Estimates for ideal, clean interfaces

Within estimated r2SCAN+rVV10, perovskite Ti₃AlN (100)/cubic ZnS (110) (remark: this method failed a lab check: work of separation) is found to have a work of separation per unit area of 1.36 J/m².
cubic BaNbO₃ (111)/cubic RuAl (100) was studied in estimated r2SCAN+rVV10, where its work of separation per unit area equals 3.94 J/m².
Within estimated r2SCAN+rVV10, Fm-3m Rh(111) on P-3m1 CaCd2As2(10-11) (remark: this method failed a lab check: work of separation) is found to have a work of separation per unit area of 2.1 J/m².
Within estimated r2SCAN+rVV10, cubic GaAs (110)/cubic CdF₂ (110) is found to have a work of separation per unit area of 1.24 J/m².
hexagonal Pm (0001)/hexagonal Pd₂Si (101̄0) was studied in estimated r2SCAN+rVV10, where its work of separation per unit area equals 3.59 J/m².
α-W (100)/trigonal SnS₂ (0001) was studied in estimated r2SCAN+rVV10 (remark: this method failed a lab check: work of separation), where its work of separation per unit area equals 3.58 J/m².
Within estimated r2SCAN+rVV10, monoclinic ZrTe₃ (001)/cubic GaAs (100) (remark: this method failed a lab check: work of separation) is found to have a work of separation per unit area of 0.47 J/m².
hexagonal Ho (0001)/tetragonal ZrO₂ (101) was studied in estimated r2SCAN+rVV10 (remark: this method failed a lab check: work of separation), where its work of separation per unit area equals 2.23 J/m².
Within estimated r2SCAN+rVV10, CsCl-type SmRh (110)/L12 VIr₃ (100) is found to have a work of separation per unit area of 4.32 J/m².
Within estimated r2SCAN+rVV10, hexagonal AuSn (0001)/rhombohedral Bi₂Te₃ (0001) (remark: this method failed a lab check: work of separation) is found to have a work of separation per unit area of 0.81 J/m².
Within estimated r2SCAN+rVV10, monoclinic TaS₃ (102̄)/hexagonal Nb₃Se₄ (101̄0) is found to have a work of separation per unit area of 1.1 J/m².
P63/mmc Lu(10-10) on P42/mnm IrO2(101) was studied in estimated r2SCAN+rVV10, where its work of separation per unit area equals 6.13 J/m².